Formula	Symmetry	Theory	Young's modulus [GPa]
NiB$_{8}$W$_{4}$C$_{2}$	I4/mmm	ML-PBEsol	528